# Approximate values from a learned model for known or invented materials

compound & theory & valence offset (film less substrate) [eV] \\
\hline
R-3m Bi2GeTe4(0001) on R-3 CaPdF6(10-11), fit 2 & ML-r²SCAN+rVV10 with HSE06 band edges & 3.6 \\